ML-r2SCAN predicts that Yb2Tl2B12Os9W3 in Cmcm has an RMS Fermi velocity of 2.27 ×10⁵ m/s.